Properties predicted by machine learning for known or invented materials.

Compound  Space group  Method  Highest longitudinal phonon frequency at gamma [cm-1]
LaAl(PrO3)2  #148  ML-r2SCAN  692
Sm3NiGaS7  #173  ML-r2SCAN  396
BeCuSi2As4  #82  ML-r2SCAN  492
CaFeTeO6  #149  ML-r2SCAN+U  716
SnMoO4  #1  ML-r2SCAN  807
AcAl7H2Br15  Pnna  ML-r2SCAN+rVV10  1211
YCoF7  #14  ML-r2SCAN+U  719
ordered In0.125Al0.875As  #216  ML-r2SCAN+rVV10  390